Estimated by a model fitted to DFT

ML-predicted r2SCAN+rVV10 gives Zr (0001) on top of TaSi2 (0001) a work of separation of 4.38 J/m².

ML-predicted r2SCAN+rVV10 gives P6222 TaGe2(0001) on P3121 AlPO4(0001) (remark: this method failed a lab check: work of separation) a work of separation of 1.82 J/m².

ML-predicted r2SCAN+rVV10 predicts that MoC (11-20) on top of LaCuO3 (11-20) has a work of separation of 3.87 J/m².

ML-predicted r2SCAN+rVV10 gives LaZn5 (10-10) on top of VTc (110) a work of separation of 3.42 J/m².

ML-predicted r2SCAN+rVV10 predicts that Cmc21 BaZnF4(010) on Pnma LaYO3(100) has a work of separation of 0.96 J/m².

ML-predicted r2SCAN+rVV10 predicts that ScRh3 (100) on top of Cu3Au (111) has a work of separation of 3.54 J/m².

ML-predicted r2SCAN+rVV10 predicts that BaHCl (001) on top of cubic ZrO2 (111) has a work of separation of 0.39 J/m².

ML-predicted r2SCAN+rVV10 predicts that NbC (100) on top of Ta2Se (001) has a work of separation of 0.75 J/m².

ML-predicted r2SCAN+rVV10 gives NbO (100) on top of CaH2 (001) (remark: this method failed a lab check: work of separation) a work of separation of 1.59 J/m².

ML-predicted r2SCAN+rVV10 gives PdAs2 (100) on top of LaRh (010) a work of separation of 2.05 J/m².

ML-predicted r2SCAN+rVV10 gives Nb3Pt (110) on top of Yb (100) a work of separation of 3.11 J/m².

ML-predicted r2SCAN+rVV10 gives LaZn5 (10-10) on top of Lu (10-11) a work of separation of 2.77 J/m².

ML-predicted r2SCAN+rVV10 predicts that In (001) on top of ZrW2 (100) has a work of separation of 3.31 J/m².

ML-predicted r2SCAN+rVV10 predicts that Nd (0001) on top of Mo (110) has a work of separation of 3.27 J/m².

ML-predicted r2SCAN+rVV10 gives Rb2HgO2 (001) on top of cubic CsPbBr3 (100) a work of separation of 0.35 J/m².

ML-predicted r2SCAN+rVV10 gives Cu3Au (100) on top of PdSi (101) a work of separation of 2.9 J/m².